Estimated by a model fitted to DFT

Formula  Functional  Interfacial work of separation [J/m²]
hexagonal Co (0001)/Mn5Si3-type Ti5Si3 (10-11) junction  ML-estimated r2SCAN+rVV10  4.11
cubic ZrRu (110)/orthorhombic NiGe (001) junction  ML-estimated r2SCAN+rVV10  3.54